Estimates for ideal, clean interfaces

Task: estimate the ML-predicted r²SCAN+rVV10 result for BiNbO₄(110)/ZnV₂O₆(001).
Answer: ideal work of separation 1.11 J m-2

Task: estimate the ML-predicted r²SCAN+rVV10 result for P6/mmm FeSn(10-10) on R-3m MgB9N(10-11) (remark: this method failed a lab check: work of separation).
Answer: ideal work of separation 2.21 J m-2

Task: estimate the ML-predicted r²SCAN+rVV10 result for YCo₅(101̄0)/K₃Bi(101̄1) (remark: this method failed a lab check: work of separation).
Answer: ideal work of separation 1.27 J m-2

Task: estimate the ML-predicted r²SCAN+rVV10 result for HoTl(110)/Pd(110).
Answer: ideal work of separation 4.08 J m-2

Task: estimate the ML-predicted r²SCAN+rVV10 result for NbP(101)/NbSi₂(0001).
Answer: ideal work of separation 3.22 J m-2

Q: What does ML-predicted r²SCAN+rVV10 give for SrNbO₃(010)/TaAs(001)?
A: The ideal work of separation is 3.31 J m-2.

Q: What does ML-predicted r²SCAN+rVV10 give for HfSi(001)/Ru(101̄0)?
A: The ideal work of separation is 4.17 J m-2.

Task: estimate the ML-predicted r²SCAN+rVV10 result for bcc W(100)/Ta₂Si(211).
Answer: ideal work of separation 5.19 J m-2

Task: estimate the ML-predicted r²SCAN+rVV10 result for I4/mmm NbPd3(001) on P42/mnm CrO2(100).
Answer: ideal work of separation 3.15 J m-2

Task: estimate the ML-predicted r²SCAN+rVV10 result for Zr₅Te₄(110)/RhSi(110).
Answer: ideal work of separation 1.27 J m-2

Task: estimate the ML-predicted r²SCAN+rVV10 result for Cu(110)/CaSO₄(100) (remark: this method failed a lab check: work of separation).
Answer: ideal work of separation 0.56 J m-2

Q: What does ML-predicted r²SCAN+rVV10 give for Nb₃B₄(001)/Sr₄P₂O(110) (remark: this method failed a lab check: work of separation)?
A: The ideal work of separation is 1.11 J m-2.

Task: estimate the ML-predicted r²SCAN+rVV10 result for Mo₂GaC(0001)/Cu(100).
Answer: ideal work of separation 4.41 J m-2

Q: What does ML-predicted r²SCAN+rVV10 give for YPd₃(100)/AlInAs₂(112) [zincblende (110)] (remark: this method failed a lab check: work of separation)?
A: The ideal work of separation is 2.28 J m-2.

Task: estimate the ML-predicted r²SCAN+rVV10 result for P42/mnm IrO2(100) on I-42d CuAlS2(101) (remark: this method failed a lab check: work of separation).
Answer: ideal work of separation 1.58 J m-2

Task: estimate the ML-predicted r²SCAN+rVV10 result for YNbO₄(010)/La₂O₂Te(101).
Answer: ideal work of separation 0.61 J m-2

Task: estimate the ML-predicted r²SCAN+rVV10 result for LaMg(110)/ZnAl₂O₄(111) (remark: this method failed a lab check: work of separation).
Answer: ideal work of separation 3.02 J m-2

Q: What does ML-predicted r²SCAN+rVV10 give for Sb(0001)/cubic ZnS(111)A (remark: this method failed a lab check: work of separation)?
A: The ideal work of separation is 0.35 J m-2.

Q: What does ML-predicted r²SCAN+rVV10 give for tetragonal YSi₂(001)/tetragonal MoO₂(001)?
A: The ideal work of separation is 1.49 J m-2.

Q: What does ML-predicted r²SCAN+rVV10 give for RuAl(100)/Ca₂AsI(0001) (remark: this method failed a lab check: work of separation)?
A: The ideal work of separation is 1.01 J m-2.

Q: What does ML-predicted r²SCAN+rVV10 give for Fd-3m YIr2(110) on Fm-3m SrO(100) (remark: this method failed a lab check: work of separation)?
A: The ideal work of separation is 1.56 J m-2.

Q: What does ML-predicted r²SCAN+rVV10 give for ScPt(111)/Ge(100) (remark: this method failed a lab check: work of separation)?
A: The ideal work of separation is 2.35 J m-2.

Task: estimate the ML-predicted r²SCAN+rVV10 result for Pd(001) on LiNbO₃(112̄0) (remark: this method failed a lab check: a work of adhesion's change between two substrates).
Answer: ideal work of separation 1.04 J m-2

Q: What does ML-predicted r²SCAN+rVV10 give for tetragonal YSi₂(103)/Ta₂C(101̄0)?
A: The ideal work of separation is 3.91 J m-2.